Surrogate-model predictions

* 4H-SiC, Mn(Si)-Cl(C) associate: ML-HSE06 (remark: shallow levels aren't counted) Ec − ε(1+/0) 0.53 eV
* alpha-quartz SiO2 (space group P3221, trigonal), Na(i)-F(O) associate: estimated HSE06 (remark: shallow levels aren't counted) Ec − ε(0/2-) 0.19 eV
* rhombohedral perovskite LaAlO3, Na(i)-Mg(Al) associate: surrogate HSE06 (remark: shallow levels aren't counted) Ec − ε(1+/0) 5.14 eV
* hexagonal La2O3 (space group P-3m1), Ag on La's site next to Al on La's site: surrogate HSE06 (remark: shallow levels aren't counted) Ec − ε(0/2-) 4 eV
* wurtzite GaN, W(Ga)-F(N) associate: estimated HSE06 (remark: shallow levels aren't counted) Ec − ε(3+/2+) 1.63 eV
* O4 Si1 Zr1 (space group I41/amd, tetragonal), Ni(Si)-La(Si) associate: ML-predicted HSE06 (remark: shallow levels aren't counted) Ec − ε(1-/2-) 3.94 eV
* alpha-CaF2, Vac(Ca)-Mo(Ca) associate: surrogate HSE06 (remark: shallow levels aren't counted) Ec − ε(1+/0) 8.33 eV
* monoclinic ZrO2 (space group P21/c, monoclinic), O(i)-Na(i) associate: ML-predicted HSE06 (remark: shallow levels aren't counted) Ec − ε(1+/1-) 3.04 eV
* diamond-cubic Ge (space group Fd-3m), S on Ge's site next to interstitial O: ML-estimated HSE06 (remark: shallow levels aren't counted) Ec − ε(1+/0) 0.45 eV
* zinc-blende InP (space group F-43m), Ge on In's site next to interstitial Na: ML-estimated HSE06 (remark: shallow levels aren't counted) Ec − ε(2+/0) 0.04 eV
* hafnon (HfSiO4), Zr(Si)-La(Hf) associate: ML-predicted HSE06 (remark: shallow levels aren't counted) Ec − ε(0/1-) 6.58 eV
* anatase TiO2 (space group I41/amd), Al on Ti's site next to interstitial Cr: ML-estimated HSE06 (remark: shallow levels aren't counted) Ec − ε(1+/0) 0.78 eV
* diamond cubic Si (space group Fd-3m, cubic), Mo(Si)-Ge(Si) associate: surrogate HSE06 (remark: shallow levels aren't counted) Ec − ε(1+/0) 0.24 eV
* β-Ga2O3, Be(Ga)-As(O) associate: estimated HSE06 (remark: shallow levels aren't counted) Ec − ε(1-/2-) 0.78 eV
* 2H-AlN, Nb(Al)-Ba(Al) associate: ML-estimated HSE06 (remark: shallow levels aren't counted) Ec − ε(0/1-) 1.22 eV
* cubic diamond (C), Sn(C)-Fe(C) associate: ML-HSE06 (remark: shallow levels aren't counted) Ec − ε(1-/2-) 0.08 eV
* Ga1 In1 O4 Zn1 (space group P2/m, monoclinic), W(In)-Li(Ga) associate, long-range-ordered alloy: ML-HSE06 (remark: shallow levels aren't counted) Ec − ε(1+/0) 0.31 eV
* HfZrO4 (space group Pc), Ga on Hf's site next to Se on O's site, an ordered alloy: ML-HSE06 (remark: shallow levels aren't counted) Ec − ε(3+/1+) 3.97 eV
* beta-Si3N4, Sb(Si)-S(N) associate: ML-predicted HSE06 (remark: shallow levels aren't counted) Ec − ε(2+/0) 3.4 eV
* rock-salt MgO, Li(Mg)-C(O) associate: surrogate HSE06 (remark: shallow levels aren't counted) Ec − ε(3+/1+) 4.34 eV
* wurtzite BeO (space group P63mc), La on Be's site next to interstitial Li: ML-HSE06 (remark: shallow levels aren't counted) Ec − ε(2+/0) 2.88 eV
* h-BN (space group P63/mmc, hexagonal), Se(N)-N(B) associate: ML-HSE06 (remark: shallow levels aren't counted) Ec − ε(2+/1+) 5.32 eV
* alpha-Al2O3 (space group R-3c), F on O's site next to interstitial Cu: ML-HSE06 (remark: shallow levels aren't counted) Ec − ε(2+/0) 1.88 eV
* N2 O1 Si2 (space group Cmc21, orthorhombic), Zn(Si)-C(O) associate: ML-HSE06 (remark: shallow levels aren't counted) Ec − ε(3-/4-) 1.64 eV